Throughout this document, values are a machine-learned model's estimates of what the named functional would produce, not calculations or measurements. Some random noise has been added.

Applied to Cd at a site normally held by Si adjacent to the Na interstitial in HfSiO4 (I41/amd), surrogate HSE06 gives the complex binding energy (sum of the two neutral formation energies minus that of the neutral pair) as about 6.5 eV.
If surrogate HSE06 is used for the nearest-neighbour pair of an interstitial Au atom and substitutional Zn on the B site in bulk hexagonal BN, the resulting neutral-state binding energy is 2.9 eV.
Here the pair stabilization energy (energy saved by combining two neutral defects into a neutral complex) for a single Cr atom replacing Ti directly beside an extra Ni atom between lattice sites in anatase TiO2 is given by surrogate HSE06 as 2.63 eV.
Here the pair dissociation energy (energy needed to split the neutral pair into isolated neutral defects) for the nearest-neighbour configuration of As occupying one O site and a single Ag interstitial in HfZrO4 is given by surrogate HSE06 as 2.94 eV.
If you need the binding energy (separated minus paired, all defects neutral) for the first-neighbour pair formed by the Cl_i defect and the F_O substitutional defect in rutile TiO2, surrogate HSE06 gives 2.5 eV.
With surrogate HSE06, the complex binding energy (sum of the two neutral formation energies minus that of the neutral pair) for the nearest-neighbour pair of Sc on the Ge sublattice and an interstitial Cl atom in rutile GeO2 is 1.5 eV.
Here the neutral-pair binding energy for substitutional O on the Te site and Nb occupying one Zn site side by side in zinc-blende ZnTe is given by surrogate HSE06 as about 1.7 eV.
Our surrogate HSE06 estimate of the pair binding strength (energy by which the neutral pair lies below its separate neutral constituents) for Na on the Sn sublattice immediately neighbouring Te on the O sublattice in rutile SnO2 is 6.4 eV.
